# Neural-network predictions for known or invented materials (not simulated directly)

With ML-DFT-r2SCAN, we obtain for Mo solute in Co at 600 K a free energy of solute segregation to grain boundaries of -0.3 eV.

With ML-r2SCAN+rVV10, we obtain for Sb(0001)/InSe monolayer a work of adhesion W_adh for rigid separation of 0.2 J/m2.

With ML-r2SCAN+rVV10, we obtain for bcc Li(110) on top of cubic RuGe(100) (remark: this method failed a lab check) a work of separation (WoS) of 2.4 J/m2.

With ML-r2SCAN+rVV10, we obtain for a (104)-oriented SmAuBi2 surface (P4/nmm) a vacuum work function of 4.1 eV.

With ML-DFT-r2SCAN, we obtain for a-Mg3C (2.364 g/cc) (remark: a learned potential made the glass) a static k value of 15.

Calculations on KZnCd2F8 (Pmmm) with ML-DFT-r2SCAN yield a predicted energy gap of 0.0 eV.

With ML-r2SCAN+rVV10, we obtain for a (0001)-oriented La3BiSe6 surface (R-3) an ionization potential of 5.5 eV.

Calculations on the Cu2WS4 bilayer with ML-r2SCAN+rVV10 (remark: this method failed a lab check) yield a reversible work of separation per unit interface area of 0.27 J/m2.

Calculations on a cubic Dy2O3(110)/cubic CsF(110) stack with ML-r2SCAN+rVV10 with HSE06 band edges (remark: 4f levels left out) yield a valence-band offset (film minus the substrate) of 2.2 eV.

With ML-r2SCAN+U and HSE06, we obtain for LuCuMn2O4 (P-3m1) a static dielectric constant of 10.

With ML-DFT-r2SCAN, we obtain for Ca2AgIn (P2_1/m) a plasma energy of 3.3 eV.

With ML-r2SCAN+rVV10, we obtain for amorphous Al74Nb26 oxide (remark: a learned potential made the glass) a formation energy of -3.1 eV atom⁻¹.